Surrogate-model predictions (not first-principles results).

At the ML-r2SCAN+rVV10 level, glassy Zr67C9N24 (2.961 g/cc) (remark: a learned potential made the glass) shows a tensile modulus of 185 GPa. At the ML-r2SCAN+rVV10 with HSE06 band edges level, a vacant P site (VP) in monoclinic P2Te2S (space group C2/m) (under the most favorable growth conditions for the defect) (remark: further charges may be stable) shows a formation energy with the Fermi level at midgap of 0.37 eV. At the ML-r2SCAN+rVV10 level, a Zn (0001) coating on Ca-ended orthorhombic perovskite-structured CaSnO3 (010) (remark: this method failed a lab check) shows a work of separation (WoS) of 0.77 J m-2. At the ML-r2SCAN+U level, cubic Ni6PtO8 (space group Fm-3m) shows a shear modulus of 88 GPa. At the ML-r2SCAN+rVV10 level, amorphous Ga62Ge29Sb9 oxide (remark: a learned potential made the glass) shows a mass density of 5.04 g/cm3. According to ML-r2SCAN+rVV10, Nb(110) on CaWO4(001) (scheelite structure) (remark: this method failed a lab check) has a work of separation (WoS) of 1.79 J m-2. At the ML-r2SCAN meta-GGA level, hexagonal CrPd3Si2 (space group P-62m) shows a bare plasma frequency ωpl of 2.76 eV. At the ML-r2SCAN meta-GGA level, Hf(AsO4)F (space group Pnma) shows a hole effective mass mh* of 3.7 m_0.